Machine-learning estimates, not calculations

Calculations on a tetragonal MoSi2(001)/orthorhombic ZnSiN2(010) junction with ML-r2SCAN+rVV10 (remark: this method failed a lab check: work of separation) yield a work of separation of 2.29 J/m2.

Calculations on a rhombohedral Bi4Se3(0001)/tetragonal Dy2O2Te(101) junction with ML-r2SCAN+rVV10 (remark: this method failed a lab check: work of separation) yield a work of separation of 0.46 J/m2.

Calculations on a cubic Co2MnGa(110)/tetragonal MnF2(110) junction with ML-r2SCAN+rVV10 (remark: this method failed a lab check: work of separation) yield a work of separation of 0.92 J/m2.

Calculations on a hexagonal NbSe2(0001)/cubic LaZn(111) junction with ML-r2SCAN+rVV10 yield a work of separation of 2.06 J/m2.

With ML-r2SCAN+rVV10, we obtain for Ca(111)/berlinite-type AlPO4(10−12) (remark: this method failed a lab check: a work of adhesion's change between two substrates) a work of separation of 1.66 J/m2.

Calculations on a half-Heusler LiZnN(100)/Ruddlesden-Popper Ba2ZrS4(001) junction with ML-r2SCAN+rVV10 yield a work of separation of 0.83 J/m2.

With ML-r2SCAN+rVV10, we obtain for Ce(111)/C49-type HfSi2(111) (remark: this method has passed no lab check, and failed one on pairs that react) a work of separation of 3.06 J/m2.

With ML-r2SCAN+rVV10, we obtain for Pnma Ni3B(011) on I4/mmm Sr3Ti2O7(001) (remark: this method failed a lab check: work of separation) a work of separation of 1.75 J/m2.

With ML-r2SCAN+rVV10, we obtain for Fm-3m NdN(100) on P63mc AlN(10-10) a work of separation of 1.44 J/m2.

With ML-r2SCAN+rVV10, we obtain for P42/nmc Nb4O5(100) on R-3m Ba2NF(10-14) (remark: this method failed a lab check: work of separation) a work of separation of 1.83 J/m2.

Calculations on a β-W(110)/α-AlAsO4(01-12) junction with ML-r2SCAN+rVV10 (remark: this method failed a lab check: work of separation) yield a work of separation of 3.11 J/m2.

Calculations on P4/mmm FePt(100) on P63/mmc AuSn(0001) with ML-r2SCAN+rVV10 yield a work of separation of 3.26 J/m2.

With ML-r2SCAN+rVV10, we obtain for Fm-3m Ni(100) on Pca21 HfO2(110) (remark: this method failed a lab check: work of separation) a work of separation of 2.17 J/m2.

With ML-r2SCAN+rVV10, we obtain for a PbFCl-type NdSF(001)/cubic RbF(100) junction a work of separation of 0.45 J/m2.

Calculations on a hexagonal WC(10-10)/rutile RuO2(100) junction with ML-r2SCAN+rVV10 yield a work of separation of 2.54 J/m2.

With ML-r2SCAN+rVV10, we obtain for an orthorhombic V3B4(110)/bcc Na(100) junction a work of separation of 1.38 J/m2.

Calculations on P63/mcm Zr5Si3(10-10) on P4/nmm Bi2OS2(001) with ML-r2SCAN+rVV10 (remark: this method failed a lab check: work of separation) yield a work of separation of 2.87 J/m2.

With ML-r2SCAN+rVV10, we obtain for Fm-3m HfB12(111) on Fm-3m BaF2(111) (remark: this method failed a lab check: work of separation) a work of separation of 0.73 J/m2.

Calculations on a cubic TaC(100)/HfO2(010) (Pbca) junction with ML-r2SCAN+rVV10 (remark: this method failed a lab check: work of separation) yield a work of separation of 1.74 J/m2.

Calculations on I4/mmm MoSi2(101) on P63/mcm Y5Si3(10-10) with ML-r2SCAN+rVV10 yield a work of separation of 3.44 J/m2.

Calculations on Li(110) on NbN(110) (rock salt structure) with ML-r2SCAN+rVV10 (remark: this method has passed no lab check, and failed one on pairs that react) yield a work of separation of 2.51 J/m2.

Calculations on a bcc W(110)/δ-ZnCl2(010) junction with ML-r2SCAN+rVV10 (remark: this method failed a lab check: work of separation) yield a work of separation of 1.39 J/m2.

With ML-r2SCAN+rVV10, we obtain for a trigonal ZrTe2(0001)/monoclinic Zn3Mo2O9(001) junction (remark: this method failed a lab check: work of separation) a work of separation of 0.24 J/m2.

Calculations on a cubic HoTe(100)/trigonal Te(10-10) junction with ML-r2SCAN+rVV10 (remark: this method failed a lab check: work of separation) yield a work of separation of 0.75 J/m2.